Approximate values: calculated results with some random noise added.

At the approximate r2SCAN meta-GGA level, the solute energy relative to the main interface site (substituted for N, second atomic layer on the GaN side) for the Se-on-N substitutional defect at the interface of In₀.₂₅Ga₀.₇₅N on (0001)-oriented GaN (2.85×10¹⁴ atoms/cm²) is 0.3 eV.
Q: What is the approximate HSE06 hybrid DFT relative energy of the interface interstitial (main interface site as zero) for the Li interstitial at the interface between the Ge layer and the underlying Si₀.₂₅Ge₀.₇₅(001) (1.59×10¹⁴ atoms/cm²) (remark: the alloy is an ordered stand-in)? A: -0.04 eV.
What does approximate HSE06 hybrid DFT give for the substitutional impurity energy on the gallium site in the bulk region of Al₀.₅Ga₀.₅As, referenced to the principal interface site of Ge in place of Al or Ga at the interface of Al0.5Ga0.5As on GaAs(001) (1.56×10¹⁴ per cm²)? about -0.06 eV.
For Mg incorporated on Ge or Si sites at the boundary between the Si₀.₇₅Ge₀.₂₅ layer and the underlying Si(110) (1.19×10¹⁴ atoms/cm²) (remark: another sort of site lies lower; the alloy is an ordered stand-in), the ΔE (main interface site → interstitial site in bulk Si₀.₇₅Ge₀.₂₅) expected from approximate r2SCAN meta-GGA is -0.1 eV.
If you need the site energy w.r.t. the main interface site (substitutional, bulk-like Si) for Zn in place of Ge or Si at the interface of Ge on Si(001) (1.69×10¹⁴ per cm²), approximate r2SCAN meta-GGA gives about 0.75 eV.
Based on approximate HSE06 hybrid DFT, the relative energy of the interface interstitial (main interface site as zero) for interstitial oxygen at the interface of Si₀.₇₅Ge₀.₂₅ grown on (001)-oriented silicon (1.69×10¹⁴ atoms/cm²) (remark: the alloy is an ordered stand-in; a nearly equal site gives another shift) is estimated at -0.04 eV.
As for Be in place of Al or Ga at the interface of Al0.25Ga0.75As on GaAs(001) (1.56×10¹⁴ per cm²), the substitutional impurity energy on the gallium site in the bulk region of GaAs, referenced to the principal interface site with approximate r2SCAN meta-GGA comes out at -0.02 eV.
The approximate r2SCAN meta-GGA value of the substitutional impurity energy on the gallium site in the bulk region of GaAs, referenced to the principal interface site for Sc replacing Al or Ga at the interface of Al₀.₅Ga₀.₅As grown on GaAs(001) (1.56×10¹⁴ atoms/cm²) is about 0.1 eV.
For the substitutional impurity energy in the seventh atomic plane of germanium, referenced to the principal interface site for Sb in place of Ge at the interface of GaAs on Ge(001) (1.55×10¹⁴ per cm²), the approximate r2SCAN meta-GGA value is about 0.08 eV.
We consider an interstitial chlorine atom at the interface of In₀.₅Al₀.₅As grown on (001)-oriented InP (1.43×10¹⁴ atoms/cm²) (remark: a nearly equal site gives another shift), for which the approximate HSE06 hybrid DFT ΔE (main interface site → interstitial site in bulk InP) is about 0.75 eV.
Approximate HSE06 hybrid DFT puts the solute energy relative to the main interface site (substituted for Ga, second atomic layer on the Al₀.₂₅Ga₀.₇₅As side) for Ge replacing Al or Ga at the interface of Al₀.₂₅Ga₀.₇₅As grown on GaAs(001) (1.56×10¹⁴ atoms/cm²) at about 0.03 eV.
The approximate r2SCAN meta-GGA functional places the substitutional impurity energy in the first atomic plane of germanium, referenced to the principal interfacial site for antimony replacing germanium or silicon at the interface of Si₀.₅Ge₀.₅ grown on (001)-oriented germanium (1.55×10¹⁴ atoms/cm²) (remark: the alloy is an ordered stand-in) at 0.12 eV.
The approximate HSE06 hybrid DFT functional places the relative energy for N-site substitution in the fourth GaN atomic layer (main interface site = 0) for the Te-on-N substitutional defect at the interface of Al₀.₂₅Ga₀.₇₅N on (0001)-oriented GaN (2.85×10¹⁴ atoms/cm²) at 0.05 eV.
The approximate HSE06 hybrid DFT number for the substitutional impurity energy on the gallium site in the bulk region of GaAs, referenced to the principal interface site of Cd in place of Al or Ga at the interface of AlAs on GaAs(001) (1.56×10¹⁴ per cm²) is -0.06 eV.
Within the approximate r2SCAN meta-GGA approximation, the site energy w.r.t. the main interface site (substitutional, bulk-like Ge) for substitutional P on Ge or Si sites at the Ge/Si(001) interface (1.69×10¹⁴ atoms/cm²) takes the value 0.30 eV.
Method: approximate HSE06 hybrid DFT; property: ΔE vs. main interface site (As site, In₀.₅Ga₀.₅As atomic layer 1); structure: Bi replacing As or P at the interface of In₀.₅Ga₀.₅As grown on InP(001) (1.43×10¹⁴ atoms/cm²); value: -0.03 eV.
For Zn in place of Ge at the interface of GaAs on Ge(001) (1.55×10¹⁴ per cm²), approximate HSE06 hybrid DFT gives the substitutional impurity energy in the first atomic plane of germanium, referenced to the principal interfacial site as 0.03 eV.
